Surrogate-model predictions

surrogate r2SCAN predicts that Pd_i [+1] in BN (F-43m) (zinc-blende) has a migration barrier of 1.16 eV.
ML-estimated r2SCAN predicts that Zr-site Al with an adjacent Zr vacancy carrying total charge -5 in ZrO2 (tetragonal) has a migration barrier of 2.46 eV.
ML-estimated HSE06 gives Y_Zn + V_Zn complex in the -1 charge state in zinc-blende ZnS a migration enthalpy of 1.59 eV.
estimated HSE06 gives the -2 state of Se_i in β-Ga2O3 an activation energy for migration of 0.95 eV.
ML-estimated r2SCAN gives Zr in interstitial configuration [+2] in CaF2 (Fm-3m) (fluorite-type) a kinetic barrier to long-range diffusion of 2.07 eV.
surrogate r2SCAN gives interstitially diffusing Al, q = +3 in ZnTe (F-43m) (zinc-blende) a diffusion barrier of 1.07 eV.
surrogate r2SCAN gives Mn_Sc + V_Sc complex, q = -3 in Sc2O3 (Ia-3) (bixbyite) a long-range migration barrier of 2.29 eV.
surrogate r2SCAN predicts that interstitially diffusing Ti in the +2 charge state in BAs (zinc-blende) has a diffusion barrier of 2.73 eV.
ML-estimated r2SCAN gives Zr atom at an interstitial site [+1] in Si (Fd-3m) (diamond-cubic) a migration barrier of 2.37 eV.
ML-estimated HSE06 predicts that interstitial Sc carrying total charge +3 in GaN (wurtzite) has a hopping barrier for long-range diffusion of 1.73 eV.
estimated r2SCAN gives Pd_Ta–V_Ta pair in TaC (Fm-3m) (rock-salt) a migration barrier of 4.14 eV.
ML-estimated HSE06 gives diffusing Pt interstitials, q = +2 in LiTaO3 (R3c) (rhombohedral) a diffusion barrier of 2.2 eV.